# ML estimates for materials that may not exist (not simulated directly)

Calculations on MnHfZrO6 (space group P42nm) with ML-r2SCAN+U shifted to the HSE06 gap yield a direct absorption edge (α = 10 μm⁻¹) of 3.9 eV.

With ML-r2SCAN+U+rVV10 shifted to the HSE06 gap, we obtain for K2Rb3UCoBr10 (space group P21/m) a direct absorption edge (α = 10 μm⁻¹) of 4.9 eV.

Calculations on trigonal NaKNpF6 (space group P-31c, trigonal) with ML-r2SCAN shifted to the HSE06 gap yield a direct absorption edge (α = 10 μm⁻¹) of 7.8 eV.

With ML-r2SCAN shifted to the HSE06 gap, we obtain for triclinic CaHf4N6 (space group P1, triclinic) a direct absorption edge (α = 10 μm⁻¹) of 2.9 eV.

Calculations on trigonal SrZnO2 (space group P3121, trigonal) with ML-r2SCAN shifted to the HSE06 gap yield a direct absorption edge (α = 10 μm⁻¹) of 4.8 eV.

With ML-r2SCAN+rVV10 shifted to the HSE06 gap, we obtain for rhombohedral Ba2PI (space group R-3m, rhombohedral) a direct absorption edge (α = 10 μm⁻¹) of 2.5 eV.

Calculations on orthorhombic Sr5CaNb2As2S4O10 (space group P212121, orthorhombic) with ML-r2SCAN+rVV10 shifted to the HSE06 gap yield a direct absorption edge (α = 10 μm⁻¹) of 3.7 eV.

With ML-r2SCAN+rVV10 shifted to the HSE06 gap, we obtain for monoclinic YBi15O24 (space group Pm, monoclinic) a direct absorption edge (α = 10 μm⁻¹) of 3.9 eV.

With ML-r2SCAN+rVV10 shifted to the HSE06 gap, we obtain for cubic Cs2RbLuCl6 (space group Fm-3m, cubic) a direct absorption edge (α = 10 μm⁻¹) of 7.2 eV.

Calculations on trigonal K3Nb3O6(PrO3)2 (space group P31m, trigonal) with ML-r2SCAN shifted to the HSE06 gap yield a direct absorption edge (α = 10 μm⁻¹) of 5.0 eV.

Calculations on AgBiMgTe3 (space group P21/m) with ML-r2SCAN shifted to the HSE06 gap+SOC yield a direct absorption edge (α = 10 μm⁻¹) of 1.3 eV.

With ML-r2SCAN+rVV10 shifted to the HSE06 gap, we obtain for monoclinic InIrI6 (space group C2/m, monoclinic) a direct absorption edge (α = 10 μm⁻¹) of 2.8 eV.

With ML-r2SCAN+rVV10 shifted to the HSE06 gap, we obtain for triclinic C5H6AgClN4O6 (space group P-1, triclinic) a direct absorption edge (α = 10 μm⁻¹) of 5.0 eV.

Calculations on MgHgIn4S8 (space group R-3c) with ML-r2SCAN shifted to the HSE06 gap yield a direct absorption edge (α = 10 μm⁻¹) of 3.0 eV.

Calculations on monoclinic KCO2As3 (space group P21/c, monoclinic) with ML-r2SCAN shifted to the HSE06 gap yield a direct absorption edge (α = 10 μm⁻¹) of 3.1 eV.

With ML-r2SCAN shifted to the HSE06 gap, we obtain for monoclinic SrInTaO5 (space group C2/c, monoclinic) a direct absorption edge (α = 10 μm⁻¹) of 5.4 eV.